# Neural-network predictions for possibly hypothetical materials

Calculations on NaBaCuF6 [P312, #149] with ML-r2SCAN shifted to the HSE06 gap yield an index of refraction at 589 nm of 1.54.

With ML-r2SCAN+rVV10 shifted to the HSE06 gap, we obtain for C11H14N2O3Pt [P-1] an index of refraction at 589 nm of 1.90.

Calculations on NaLi4I5 [Immm, #71] with ML-r2SCAN shifted to the HSE06 gap + spin-orbit coupling yield an index of refraction at 589 nm of 2.02.

Calculations on LiBaSeF [P4/nmm, #129] with ML-r2SCAN shifted to the HSE06 gap yield an index of refraction at 589 nm of 2.05.

With ML-r2SCAN shifted to the HSE06 gap, we obtain for Sr2HfTaVTcO11 [C2] an index of refraction at 589 nm of 2.20.

With ML-r2SCAN+rVV10 shifted to the HSE06 gap, we obtain for K2SnI5Br [P21/m, #11] an index of refraction at 589 nm of 2.30.

Calculations on MgFeBr4 [C2/m, #12] with ML-r2SCAN+U+rVV10 shifted to the HSE06 gap yield an index of refraction at 589 nm of 1.97.

With ML-r2SCAN+U shifted to the HSE06 gap, we obtain for güggenite (Cu2MgO3) an index of refraction at 589 nm of 2.41.

With ML-r2SCAN shifted to the HSE06 gap, we obtain for Li2AlGaO4 [C2/c, #15] an index of refraction at 589 nm of 1.75.

Calculations on SrAl2Se2S2 [P-1, #2] with ML-r2SCAN shifted to the HSE06 gap + spin-orbit coupling yield an index of refraction at 589 nm of 2.26.

With ML-r2SCAN+rVV10 shifted to the HSE06 gap, we obtain for Ca9CrSN7 [P1] an index of refraction at 589 nm of 2.50.

With ML-r2SCAN shifted to the HSE06 gap, we obtain for NdPO4 [P21/c, #14] an index of refraction at 589 nm of 1.80.

Calculations on Tl2Cu3Pd3PbBr22 [P-1] with ML-r2SCAN+rVV10 shifted to the HSE06 gap yield an index of refraction at 589 nm of 2.61.

Calculations on KTlSeO4 [Cmcm, #63] with ML-r2SCAN shifted to the HSE06 gap + spin-orbit coupling yield an index of refraction at 589 nm of 1.84.

Calculations on Cs(N3)F [P21/m] with ML-r2SCAN shifted to the HSE06 gap yield an index of refraction at 589 nm of 1.63.

Calculations on Na2Ga2P2S9 [P21, #4] with ML-r2SCAN+rVV10 shifted to the HSE06 gap yield an index of refraction at 589 nm of 2.21.

With ML-r2SCAN+rVV10 shifted to the HSE06 gap, we obtain for C12H10ClF3O3 [P-1, #2] an index of refraction at 589 nm of 1.76.

With ML-r2SCAN+U+rVV10 shifted to the HSE06 gap, we obtain for SrGa2Cl8 [Pc, #7] an index of refraction at 589 nm of 1.72.

Calculations on Ba4Nb2In2PtPb2O16 [Fm-3m, #225] with ML-r2SCAN shifted to the HSE06 gap yield an index of refraction at 589 nm of 2.36.

Calculations on Ca4InNbO8 [Cmmm, #65] with ML-r2SCAN shifted to the HSE06 gap yield an index of refraction at 589 nm of 1.97.

With ML-r2SCAN+rVV10 shifted to the HSE06 gap, we obtain for C10H12N4O3 [P21, #4] an index of refraction at 589 nm of 1.78.

With ML-r2SCAN shifted to the HSE06 gap, we obtain for Li(SO3)F [P-1, #2] an index of refraction at 589 nm of 1.47.

Calculations on Ga2TeSe2 [I41md, #109] with ML-r2SCAN+rVV10 shifted to the HSE06 gap yield an index of refraction at 589 nm of 2.81.

With ML-r2SCAN shifted to the HSE06 gap + spin-orbit coupling, we obtain for K4TlF5 [I4, #79] an index of refraction at 589 nm of 1.58.

Calculations on KRbPrAs5S15 [Cc, #9] with ML-r2SCAN shifted to the HSE06 gap yield an index of refraction at 589 nm of 2.49.

Calculations on S8Sb10O5(LuO3)12 [P-1, #2] with ML-r2SCAN shifted to the HSE06 gap yield an index of refraction at 589 nm of 2.15.

Calculations on C3H8INO2 [P2/c] with ML-r2SCAN+rVV10 shifted to the HSE06 gap yield an index of refraction at 589 nm of 1.72.

With ML-r2SCAN shifted to the HSE06 gap, we obtain for Cs2RbYF6 [Fm-3m, #225] an index of refraction at 589 nm of 1.46.

With ML-r2SCAN+rVV10 shifted to the HSE06 gap, we obtain for Ba8P4OF2 [I4/mmm] an index of refraction at 589 nm of 2.90.

With ML-r2SCAN+rVV10 shifted to the HSE06 gap, we obtain for CsLiTlSc [R3m] an index of refraction at 589 nm of 3.45.

With ML-r2SCAN+rVV10 shifted to the HSE06 gap, we obtain for C4H8CaO10Cr2 [P2/c, #13] an index of refraction at 589 nm of 1.74.

With ML-r2SCAN+rVV10 shifted to the HSE06 gap, we obtain for Sr(OH)I [P63mc, #186] an index of refraction at 589 nm of 1.86.